A fitted model's guesses for possibly hypothetical materials (not calculations):

When monolayer PdS2 on Nb(110) is calculated with ML-r2SCAN+rVV10, the unrelaxed work of separation W_sep is 6.2 J/m2. When a WSi2(110) contact to ML α-In2Se3 (octahedral In down) is calculated with ML-r2SCAN+rVV10, the unrelaxed work of separation W_sep is 1.4 J/m2. We ran ML-r2SCAN+rVV10 on monolayer PtSe2 on CoSi2(111) and found that its unrelaxed work of separation W_sep is 0.7 J/m2. When a Pd(100) contact to ML PbI2 is calculated with ML-r2SCAN+rVV10, the unrelaxed work of separation W_sep is 1.6 J/m2.